{"compound": "Ti", "space_group": "P6_3/mmc, #194", "system": "isolated Al solute atom", "method": "ML-r²SCAN", "heat of solution from its element [eV]": -1.01}
{"compound": "Zr6FeGa2", "space_group": "P-62m", "system": "(10-10) surface", "method": "ML-r²SCAN", "work function [eV]": 3.81}
{"compound": "AlAs0.0625P0.9375/In0.3125Ga0.6875As0.25P0.75 on GaAs0.5P0.5(110)", "method": "ML-HSE06 + SOC", "remark": "this method failed a lab check", "electron barrier from the first layer into the second [eV]": 0.40}
{"compound": "Nb3Ge on ZnO(0001)", "method": "ML-r²SCAN with HSE06 band edges", "remark": "this method failed a lab check", "electron barrier [eV]": -0.58}
{"compound": "Pb3InLa5", "space_group": "P6_3/mcm, #193", "method": "ML-r²SCAN", "plasma frequency [eV]": 1.84}
{"compound": "body-centered cubic W", "system": "isolated Ni solute atom", "method": "ML-r²SCAN", "heat of solution from its element [eV]": 1.28}
{"compound": "Lu3Cu8MoO19", "space_group": "P21", "method": "ML-r²SCAN+U", "remark": "without LO-TO splitting", "highest zone-center phonon [cm⁻¹]": 764}
{"compound": "film of hexagonal Ti3Al(10-10) on cubic LaMg3(111)", "method": "ML-r²SCAN+rVV10", "remark": "this method failed a lab check", "work of separation [J/m²]": 2.55}
{"compound": "film of tetragonal In(110) on cubic NdSe(100)", "method": "ML-r²SCAN+rVV10", "remark": "this method failed a lab check", "work of separation [J/m²]": 1.12}
{"compound": "Ru2V5", "space_group": "C2/m, #12", "system": "vacancy-mediated Ru self-diffusion, path: the easiest", "method": "ML-r²SCAN on a learned potential's paths", "migration barrier [eV]": 2.43}
{"compound": "In3AsTe3", "space_group": "Pmm2, #25", "system": "point defect Mg_In", "method": "ML-r²SCAN+rVV10 with HSE06 band edges", "remark": "further charges may be stable", "transition level above valence band (0/-1) [eV]": 0.09}
{"compound": "Sr2BrCl3", "space_group": "R-3m, #166", "system": "point defect Cl_i", "method": "ML-HSE06", "remark": "further charges may be stable", "transition level above valence band (+1/0) [eV]": 1.69}
{"compound": "CsC5O8", "space_group": "P312, #149", "method": "ML-r²SCAN", "electron effective mass [electron masses]": 7.6}
{"compound": "HfY6O12", "space_group": "R-3, #148", "system": "neutral point defect V_Hf, μ_Hf at the Hf-rich limit", "method": "ML-r²SCAN", "formation energy [eV]": 14.22}
{"compound": "TaCu4N5", "space_group": "Immm, #71", "method": "ML-r²SCAN", "formation energy [eV per atom]": 0.06}
{"compound": "KC2CrF6", "space_group": "R3, #146", "method": "ML-HSE06", "predicted band gap [eV]": 4.88}
{"compound": "Al2CuMo", "space_group": "I4/mmm, #139", "method": "ML-r²SCAN", "plasma frequency [eV]": 4.17}
{"compound": "Ho2CF2", "space_group": "P-3m1, #164", "method": "ML-r²SCAN", "electronic permittivity": 6.22}
{"compound": "SnSr2S3", "space_group": "Immm, #71", "method": "ML-HSE06", "predicted band gap [eV]": 2.00}
{"compound": "Hg6Ge2O7", "space_group": "C2/m, #12", "method": "ML-HSE06", "electronic permittivity": 5.20}
{"compound": "Fe5V5Si6", "space_group": "Amm2, #38", "method": "ML-r²SCAN", "plasma frequency [eV]": 1.51}
{"compound": "SnO2", "space_group": "P4_2/mnm, #136", "system": "point defect B_Sn, in the growth environment that most promotes this defect", "method": "ML-r²SCAN with HSE06 band edges", "remark": "further charges may be stable", "formation energy with Fermi level in mid gap [eV]": 2.89}
{"compound": "Fe4Zn8Mg5(10-11) surface", "space_group": "P6_3/mmc, #194", "method": "ML-PBEsol", "work function [eV]": 3.91}
{"compound": "orthorhombic AuSn4(010)/orthorhombic BaB2Se6(001) interface", "method": "ML-r²SCAN+rVV10 with HSE06 band edges", "remark": "this method failed a lab check", "electron barrier [eV]": 1.03}